Estimates for ideal, clean interfaces

## AgMg (110)–Ta-terminated ε-Fe2N-structured Ta<sub>2</sub>N (0001) interface
ML-r2SCAN+rVV10 results
remark: this method has passed no lab check, and failed one on pairs that react
work of separation: 3.06 J m-2

## R32 Ni3Se2(10-11) on Fm-3m ThN(100)
ML-r2SCAN+rVV10 results
work of separation: 2.04 J m-2

## P4/mbm Ta3B2(111) on P-3m1 HfTe2(0001)
ML-r2SCAN+rVV10 results
work of separation: 1.32 J m-2

## orthorhombic Ge<sub>2</sub>ON<sub>2</sub> (110)/monoclinic YTaO<sub>4</sub> (11-1) interface
ML-r2SCAN+rVV10 results
work of separation: 1.18 J m-2

## β′-NbRu (111)/hexagonal Ni<sub>3</sub>N (11-21) interface
ML-r2SCAN+rVV10 results
work of separation: 4.34 J m-2

## MAX-phase Zr<sub>2</sub>InN (0001)/tetragonal YSi<sub>2</sub> (103) interface
ML-r2SCAN+rVV10 results
work of separation: 3.35 J m-2

## rhombohedral Ca<sub>2</sub>PI (10-14)/anti-Ruddlesden-Popper Ca<sub>4</sub>P<sub>2</sub>O (001) interface
ML-r2SCAN+rVV10 results
work of separation: 1.16 J m-2

## Mo (110)–SiO<sub>2</sub> (001) (α-cristobalite type) interface
ML-r2SCAN+rVV10 results
remark: this method failed a lab check: a work of adhesion's change between two substrates
work of separation: 2.4 J m-2

## Bi (0001)–monazite-structured LaPO<sub>4</sub> (010) interface
ML-r2SCAN+rVV10 results
remark: this method failed a lab check: a work of adhesion's change between two substrates
work of separation: 0.31 J m-2

## rhombohedral Y<sub>2</sub>C (0001)/rhombohedral Ca<sub>2</sub>AsI (0001) interface
ML-r2SCAN+rVV10 results
remark: this method failed a lab check: work of separation
work of separation: 0.71 J m-2

## Pm-3m Pd3Sn(100) on Pnma GdScO3(001)
ML-r2SCAN+rVV10 results
remark: this method failed a lab check: work of separation
work of separation: 1.85 J m-2

## tetragonal CdSiAs<sub>2</sub> (110)/cubic Rb<sub>2</sub>O (111) interface
ML-r2SCAN+rVV10 results
work of separation: 0.39 J m-2

## hexagonal LaCu<sub>2</sub> (10-11)/β-WP<sub>2</sub> (010) interface
ML-r2SCAN+rVV10 results
work of separation: 2.24 J m-2

## fcc Pt (100)/cubic YIr<sub>2</sub> (110) interface
ML-r2SCAN+rVV10 results
work of separation: 4.44 J m-2

## tetragonal V<sub>5</sub>Si<sub>3</sub> (101)/cubic ScB<sub>12</sub> (111) interface
ML-r2SCAN+rVV10 results
work of separation: 5.14 J m-2

## monoclinic SrGa<sub>4</sub>O<sub>7</sub> (100)/tetragonal Ba<sub>3</sub>In<sub>2</sub>O<sub>6</sub> (001) interface
ML-r2SCAN+rVV10 results
work of separation: 1.58 J m-2